ML-HSE06 + SOC gives the Ge–Si$_{1-x}$Ge$_x$ (x = 0.6875) heterointerface (substrate: Hg$_{0.25}$Cd$_{0.75}$S(001)) (remark: this method failed a lab check) a barrier height for electrons going from Ge to Si$_{0.3125}$Ge$_{0.6875}$ of 0.01 eV.